ML-r2SCAN gives monoclinic F$_{8}$Ga$_{2}$Li$_{2}$SeSr$_{2}$Te [C2] an energy offset between the first and second valence bands of 0.201 eV.

ML-r2SCAN+rVV10 gives orthorhombic AlBa$_{2}$LaO$_{5}$ [Cmc2$_{1}$] an energy offset between the first and second valence bands of 0.003 eV.

ML-r2SCAN predicts that monoclinic BCsH$_{3}$O$_{10}$P$_{2}$Sc [C2/c] has an energy offset between the first and second valence bands of 0.001 eV.

ML-r2SCAN predicts that monoclinic Al$_{7}$Bi$_{2}$Ce$_{3}$O$_{47}$Te$_{16}$ [C2/m] has an energy offset between the first and second valence bands of 0.030 eV.

ML-r2SCAN predicts that hexagonal AlBF$_{2}$RaS$_{3}$ [P6$_{3}$/m] has an energy offset between the first and second valence bands of 0.001 eV.

ML-r2SCAN+rVV10 gives trigonal Ge$_{5}$O$_{12}$Pb [P$\bar{3}$1m] an energy offset between the first and second valence bands of 0.012 eV.

ML-r2SCAN gives monoclinic AlN$_{3}$W [C2/c] an energy offset between the first and second valence bands of 0.183 eV.

ML-r2SCAN+rVV10 predicts that orthorhombic PSbSr$_{3}$ [Cmce] has an energy offset between the first and second valence bands of 0.025 eV.